Estimated by a model fitted to DFT

We ran ML-predicted r2SCAN+rVV10 on hexagonal BN(0001) on top of BeSe(111)A and found that its interfacial work of separation is 0.4 J/m^2.